## interface of Mg₀.₆₈₇₅Hg₀.₃₁₂₅Se with Ga₀.₁₂₅In₀.₈₇₅As on GaSb(001)
ML-HSE06 with spin–orbit coupling results
remark: this method failed a lab check
valence band offset Ev(Hg₀.₃₁₂₅Mg₀.₆₈₇₅Se) − Ev(In₀.₈₇₅Ga₀.₁₂₅As): -0.99 eV

## interface of ZnSe with Hg₀.₃₇₅Zn₀.₃₁₂₅Cd₀.₃₁₂₅S on CdS(001)
ML-HSE06 with spin–orbit coupling results
remark: this method failed a lab check
valence band offset Ev(ZnSe) − Ev(Hg₀.₃₇₅Zn₀.₃₁₂₅Cd₀.₃₁₂₅S): 0.34 eV

## interface of Cd₀.₅Zn₀.₅Se with Ga₀.₇₅Al₀.₂₅As on GaAs(001)
ML-HSE06 with spin–orbit coupling results
remark: this method failed a lab check
valence band offset Ev(Zn₀.₅Cd₀.₅Se) − Ev(Al₀.₂₅Ga₀.₇₅As): -0.63 eV

## interface of AlSb₀.₈₁₂₅As₀.₁₈₇₅ with In₀.₃₇₅Al₀.₆₂₅As₀.₅Sb₀.₅ on InP(001)
ML-HSE06 with spin–orbit coupling results
remark: this method failed a lab check
valence band offset Ev(AlAs₀.₁₈₇₅Sb₀.₈₁₂₅) − Ev(In₀.₃₇₅Al₀.₆₂₅As₀.₅Sb₀.₅): 0.04 eV

## In0.1875Al0.125Ga0.6875As0.625P0.375/Al0.25Ga0.75As0.625Sb0.375 on GaAs(001)
ML-HSE06 with spin–orbit coupling results
remark: this method failed a lab check
valence band offset Ev(In₀.₁₈₇₅Al₀.₁₂₅Ga₀.₆₈₇₅As₀.₆₂₅P₀.₃₇₅) − Ev(Al₀.₂₅Ga₀.₇₅As₀.₆₂₅Sb₀.₃₇₅): -0.64 eV

## interface of In₀.₄₃₇₅Al₀.₅Ga₀.₀₆₂₅Sb with In₀.₄₃₇₅Al₀.₅₆₂₅As₀.₆₈₇₅Sb₀.₃₁₂₅ on GaAs₀.₃₇₅Sb₀.₆₂₅(001)
ML-HSE06 with spin–orbit coupling results
remark: this method failed a lab check
valence band offset Ev(In₀.₄₃₇₅Al₀.₅Ga₀.₀₆₂₅Sb) − Ev(In₀.₄₃₇₅Al₀.₅₆₂₅As₀.₆₈₇₅Sb₀.₃₁₂₅): 0.67 eV

## interface of In₀.₉₃₇₅Al₀.₀₆₂₅As₀.₈₇₅Sb₀.₁₂₅ with AlSb₀.₈₇₅As₀.₁₂₅ on In₀.₅Ga₀.₅P(001)
ML-HSE06 with spin–orbit coupling results
remark: this method failed a lab check
valence band offset Ev(In₀.₉₃₇₅Al₀.₀₆₂₅As₀.₈₇₅Sb₀.₁₂₅) − Ev(AlAs₀.₁₂₅Sb₀.₈₇₅): -0.11 eV

## interface of In₀.₆₈₇₅Al₀.₁₈₇₅Ga₀.₁₂₅As with Ga₀.₄₃₇₅In₀.₅₆₂₅As on InP(110)
ML-HSE06 with spin–orbit coupling results
remark: this method failed a lab check
valence band offset Ev(In₀.₆₈₇₅Al₀.₁₈₇₅Ga₀.₁₂₅As) − Ev(In₀.₅₆₂₅Ga₀.₄₃₇₅As): -0.05 eV